Estimated by a model fitted to DFT

Q: What does ML-estimated HSE06 give for the Si interstitial and one B atom in place of a host Si atom side by side in α-quartz SiO2?
A: The binding energy (positive if they attract) (B_Si(-1) + Si_i(0) → B_Si–Si_i(-1)) is 1.26 eV.

Task: estimate the estimated HSE06 result for a single Cu interstitial and a single H interstitial on neighbouring sites in SiGe, ordered as zinc blende (the real alloy is random).
Answer: binding energy at E_F = the conduction band's bottom 0.72 eV

Task: estimate the estimated HSE06 result for a complex of Ti at a Ga site and an extra, interstitial H atom in β-Ga2O3.
Answer: binding energy when E_F lies at mid-gap -0.39 eV

Task: estimate the estimated HSE06 result for Nb occupying one B site immediately neighbouring Be occupying one B site in zinc-blende BAs.
Answer: binding energy (positive if they attract) (Be_B(-1) + Nb_B(0) → Be_B–Nb_B(-1)) 0.15 eV

Task: estimate the estimated HSE06 result for the first-neighbour pair formed by one La atom in place of a host Hf atom and a single Fe interstitial in monoclinic HfO2.
Answer: binding energy (positive if they attract) (La_Hf(-1) + Fe_i(+3) → La_Hf–Fe_i(+2)) 1.02 eV

Task: estimate the surrogate HSE06 result for Ge replacing a Cu atom next to a Zn atom occupying a Cu site in cuprite Cu2O.
Answer: binding energy evaluated at mid-gap -0.3 eV

Task: estimate the ML-estimated HSE06 result for Mg on Zr's site next to Sn on Zr's site in monoclinic ZrO2.
Answer: binding energy (positive if they attract) (between neutral defects) 0.32 eV

Task: estimate the ML-predicted HSE06 result for the 1NN complex of Zn at a site normally held by Si with the Li_i defect in 4H-SiC in P63mc.
Answer: binding energy (positive if they attract) (Zn_Si(-2) + Li_i(+1) → Zn_Si–Li_i(-1)) 1.65 eV

Q: What does ML-predicted HSE06 give for the nearest-neighbour pair of an extra O atom between lattice sites and Be on the Ti sublattice in anatase TiO2?
A: The neutral-state association energy is 1.59 eV.

Task: estimate the surrogate HSE06 result for a complex of substitutional C on the O sublattice and Hf replacing a Sn atom in rutile SnO2.
Answer: neutral binding energy -0.02 eV

Q: What does surrogate HSE06 give for the Be_i defect and Sn on the In sublattice on neighbouring sites in In0.5Ga0.5As, with In and Ga in alternate (001) planes (the real alloy is mostly random)?
A: The defect-pair binding energy for Sn_In(+1) + Be_i(+2) + 2 e⁻ → Sn_In–Be_i(+1) is -0.17 eV.

Task: estimate the estimated HSE06 result for the O_C-Sr_C complex in C in Fd-3m.
Answer: binding energy (attraction positive) for O_C(0) + Sr_C(0) → O_C–Sr_C(0) 5.99 eV

Task: estimate the surrogate HSE06 hybrid DFT result for Sc on the B site adjacent to vanadium at an interstitial site in c-BN.
Answer: binding energy E_b (Sc_B (q = 0) + vanadiumᵢ (q = +2) ⇌ (Sc_B–vanadiumᵢ) (q = +2), positive = bound) 0.62 eV

Q: What does ML-HSE06 give for Ca on Ge's site next to N on O's site in rutile GeO2?
A: The charge-neutral pair binding energy is 0.97 eV.

Task: estimate the ML-predicted HSE06 result for an extra Be atom between lattice sites adjacent to a vacancy left by a missing Ga atom in wurtzite GaN in P63mc.
Answer: binding energy in the neutral charge state 7.86 eV

Q: What does ML-predicted HSE06 give for a Si atom occupying a Zn site paired with a Cu_i interstitial in wurtzite ZnO?
A: The binding energy (positive if they attract) (between neutral defects) is -0.54 eV.

Q: What does ML-estimated hybrid DFT (HSE06) give for a defect pair of substitutional Li and interstitial vanadium in Ge (germanium)?
A: The association energy (positive means attraction) for Li_{Ge} (q = -1) + vanadium_{i} (q = +1) ⇌ (Li_{Ge}-vanadium_{i}) (q = 0) is 1.87 eV.

Q: What does estimated HSE06 give for a complex of one Sc atom in place of a host Si atom and an interstitial Mn atom at nearest-neighbour separation in β-Si3N4?
A: The binding energy (positive if they attract) (Fermi level at the valence band's top) is 1.81 eV.

Task: estimate the ML-predicted HSE06 result for the La vacancy directly beside substitutional Ga on the O site in rhombohedral LaAlO3.
Answer: binding energy (positive if they attract) (Ga_O(+1) + v_La(-3) → Ga_O–v_La(-2)) 2.09 eV

Q: What does surrogate HSE06 give for Ca in place of one Ga atom paired with an extra, interstitial Li atom in zinc-blende GaAs in F-43m?
A: The binding energy with the Fermi level at mid-gap is 0.43 eV.

Task: estimate the surrogate HSE06 result for Mo replacing an Al atom paired with a H_i interstitial in wurtzite AlN.
Answer: binding energy at E_F = the conduction band's bottom 0.2 eV

Q: What does surrogate HSE06 give for In in place of one La atom beside In replacing a La atom in hexagonal La2O3?
A: The fixed-charge binding energy for In_La(0) + In_La(+1) → In_La–In_La(+1) is 0.27 eV.

Q: What does surrogate HSE06 give for the first-neighbour pair formed by one Sr atom in place of a host Zn atom and the Fe_i defect in InGaZnO4 in P2/m (an ordered alloy)?
A: The binding energy associated with Sr_Zn(0) + Fe_i(+3) → Sr_Zn–Fe_i(+3) is 0.11 eV.

Task: estimate the surrogate HSE06 result for the N-on-O substitution next to substitutional Ge on the Zr site in zircon, ZrSiO4.
Answer: defect-pair binding energy for Ge_Zr(0) + N_O(+4) → Ge_Zr–N_O(+4) 1.47 eV